Values estimated by a neural network (not simulated directly).

compound & symmetry & functional & reflectance (650 nm) [%] \\
\hline
AuTi$_4$N$_3$ & I4/mcm & ML-r2SCAN+rVV10 & 59.9 \\